Properties predicted by machine learning

* TaAlFe₃Co₃O₁₃ (Fd-3m, no. 227): ML-PBE0 predicted bandgap energy 3.80 eV
* Mg₃Mn₄O₇ (Immm, no. 71): ML-hybrid DFT (HSE06) predicted bandgap energy 3.32 eV
* AgCuAl₂O₄ (C2/c, no. 15): ML-G0W0 with spin-orbit coupling predicted bandgap energy 2.53 eV
* AgScS₂ (C2/m, no. 12): ML-G0W0 with spin-orbit coupling predicted bandgap energy 2.36 eV
* HgZn2Zr3O8 (C2/m): ML-hybrid DFT (HSE06) predicted bandgap energy 2.86 eV
* ThTa₄C₆ (Cmcm, no. 63): ML-hybrid DFT (HSE06) predicted bandgap energy 0.00 eV
* SrPbHgO₂Cl₂ (Cm, no. 8): ML-hybrid DFT (HSE06) predicted bandgap energy 3.92 eV
* Ho₆P₅Te (C2/m, no. 12): ML-hybrid DFT (HSE06) (remark: 4f levels left out) predicted bandgap energy 0.00 eV